Estimates for ideal, clean interfaces

Q: What does ML-estimated r2SCAN+rVV10 give for Cr(110) on MgF2(100) (rutile structure) (remark: this method failed a lab check: a work of adhesion's change between two substrates)?
A: The separation work is 0.59 J/m^2.

Q: What does ML-estimated r2SCAN+rVV10 give for Mn2Au (001) with a TiN (100) overlayer?
A: The ideal work of separation (W_sep) is 2.16 J/m^2.